Estimates for ideal, clean interfaces

Within ML-predicted r²SCAN+rVV10, Fm-3m NaCl(100) on P4/nmm LaSF(001) is found to have an interfacial work of separation of 0.7 J m⁻².
Pm$\bar{3}$m ScAl$_3$(110) grown on Fm$\bar{3}$m Ni(111) was studied in ML-predicted r²SCAN+rVV10, where its interfacial work of separation equals 3.56 J m⁻².
P6$_3$/mmc Nb$_2$GaC(0001) grown on P$\bar{3}$m1 TiSe$_2$(0001) was studied in ML-predicted r²SCAN+rVV10, where its interfacial work of separation equals 2.59 J m⁻².
Within ML-predicted r²SCAN+rVV10, P6$_3$/mmc La(0001) grown on P6$_3$/mmc CrSb(10$\bar{1}$0) is found to have an interfacial work of separation of 2.3 J m⁻².
Fm-3m Ag(100) on Fm-3m Yb(100) was studied in ML-predicted r²SCAN+rVV10, where its interfacial work of separation equals 2.04 J m⁻².
Within ML-predicted r²SCAN+rVV10, Pm$\bar{3}$n Nb$_3$Te(110) grown on P6$_3$/mmc Mo$_2$GaC(0001) is found to have an interfacial work of separation of 4.92 J m⁻².
the Fe(110)/rutile-structured SiO$_2$(100) interface was studied in ML-predicted r²SCAN+rVV10 (remark: this method failed a lab check: a work of adhesion's change between two substrates), where its interfacial work of separation equals 0.87 J m⁻².
Within ML-predicted r²SCAN+rVV10, P$\bar{3}$m1 CaZn$_2$As$_2$(10$\bar{1}$1) grown on R$\bar{3}$m TlBiS$_2$(10$\bar{1}$1) is found to have an interfacial work of separation of 0.67 J m⁻².
P21/m ZrS3(001) on Pnna BiTaO4(010) was studied in ML-predicted r²SCAN+rVV10, where its interfacial work of separation equals 0.23 J m⁻².
Cmcm CsCuO(100) grown on P2$_1$/c TaON(100) was studied in ML-predicted r²SCAN+rVV10, where its interfacial work of separation equals 0.74 J m⁻².
P$\bar{3}$m1 Nd$_2$O$_2$Se(0001) grown on Pmn2$_1$ AgCd$_2$GaS$_4$(010) was studied in ML-predicted r²SCAN+rVV10, where its interfacial work of separation equals 0.9 J m⁻².
Within ML-predicted r²SCAN+rVV10, the Ga(010)/WO$_3$(001) interface (remark: this method failed a lab check: a work of adhesion's change between two substrates) is found to have an interfacial work of separation of 0.87 J m⁻².
Within ML-predicted r²SCAN+rVV10, the Cd(0001)/Co-terminated CoSi(111) interface (remark: this method has passed no lab check, and failed one on pairs that react) is found to have an interfacial work of separation of 1.66 J m⁻².
Within ML-predicted r²SCAN+rVV10, F$\bar{4}$3m NbFeSb(100) grown on I$\bar{4}$2d CdGeAs$_2$(100) is found to have an interfacial work of separation of 2.47 J m⁻².
P$\bar{6}$m2 ZrTe(10$\bar{1}$0) grown on F$\bar{4}$3m BP(110) was studied in ML-predicted r²SCAN+rVV10 (remark: this method failed a lab check: work of separation), where its interfacial work of separation equals 0.33 J m⁻².
Fm-3m Cs2SnCl6(100) on P4/mmm K2PdCl4(001) was studied in ML-predicted r²SCAN+rVV10, where its interfacial work of separation equals 0.53 J m⁻².
Within ML-predicted r²SCAN+rVV10, R$\bar{3}$m PtCoO$_2$(01$\bar{1}$2) grown on P$\bar{3}$m1 HfTe$_2$(0001) is found to have an interfacial work of separation of 0.61 J m⁻².
Im$\bar{3}$m V(100) grown on P$\bar{3}$m1 Ta$_2$C(01$\bar{1}$1) was studied in ML-predicted r²SCAN+rVV10, where its interfacial work of separation equals 4.71 J m⁻².
P6/mmm YB$_2$(10$\bar{1}$1) grown on I4/mmm HfH$_2$(101) was studied in ML-predicted r²SCAN+rVV10, where its interfacial work of separation equals 2.27 J m⁻².
Within ML-predicted r²SCAN+rVV10, P-62m Pd2Ge(10-10) on C2 Ni5Ge3(110) is found to have an interfacial work of separation of 2.96 J m⁻².
Within ML-predicted r²SCAN+rVV10, Im$\bar{3}$m Ta(100) grown on P2$_1$2$_1$2$_1$ Ag$_2$GeO$_3$(001) (remark: this method failed a lab check: work of separation) is found to have an interfacial work of separation of 3.4 J m⁻².
Pm$\bar{3}$m ScRh$_3$(111) grown on Pm$\bar{3}$m VIr$_3$(111) was studied in ML-predicted r²SCAN+rVV10, where its interfacial work of separation equals 5.56 J m⁻².
P4/mcc NbTe$_4$(100) grown on I4/mcm Ta$_2$B(101) was studied in ML-predicted r²SCAN+rVV10, where its interfacial work of separation equals 2.33 J m⁻².
Within ML-predicted r²SCAN+rVV10, Pm$\bar{3}$m ZrRu(110) grown on I4/mmm HfH$_2$(101) is found to have an interfacial work of separation of 2.94 J m⁻².
I$\bar{4}$2d ZnSnP$_2$(110) grown on F$\bar{4}$3m InP(110) was studied in ML-predicted r²SCAN+rVV10, where its interfacial work of separation equals 1.73 J m⁻².
Pm$\bar{3}$n V$_3$Si(100) grown on Fm$\bar{3}$m Rh(111) was studied in ML-predicted r²SCAN+rVV10, where its interfacial work of separation equals 5.65 J m⁻².
Fd$\bar{3}$m ScNi$_2$(111) grown on Cmce Ga(111) was studied in ML-predicted r²SCAN+rVV10, where its interfacial work of separation equals 3.4 J m⁻².
F$\bar{4}$3m ZnS(111)A grown on P$\bar{3}$m1 Pd$_3$P$_2$S$_8$(0001) was studied in ML-predicted r²SCAN+rVV10, where its interfacial work of separation equals 0.35 J m⁻².
P6$_3$/mmc Ti$_3$Al(0001) grown on P$\bar{3}$m1 HfS$_2$(0001) was studied in ML-predicted r²SCAN+rVV10 (remark: this method failed a lab check: work of separation), where its interfacial work of separation equals 1.78 J m⁻².
P6$_3$/mmc Ti$_2$GaN(0001) grown on P6/mmm ZrB$_2$(10$\bar{1}$1) was studied in ML-predicted r²SCAN+rVV10, where its interfacial work of separation equals 4.17 J m⁻².
I4/mmm TiAl$_3$(001) grown on Cmcm InPO$_4$(011) was studied in ML-predicted r²SCAN+rVV10 (remark: this method failed a lab check: work of separation), where its interfacial work of separation equals 2.12 J m⁻².
Within ML-predicted r²SCAN+rVV10, Pm-3m NbRh3(111) on P6/mmm YSi2(10-10) is found to have an interfacial work of separation of 3.89 J m⁻².